Approximate values from a learned model (not simulated directly)

With ML-r²SCAN, we obtain for the V_{N}[0] defect in monoclinic AlZr6N3 (space group P21/m, monoclinic) (in the nitrogen-rich limit) a formation energy E_f of 3.9 eV.
With ML-r²SCAN, we obtain for the V_{Pt}[0] defect in orthorhombic Cd8InBi7Pt8 (space group Pnma, orthorhombic) (in the platinum-rich limit) a formation energy E_f of 0.5 eV.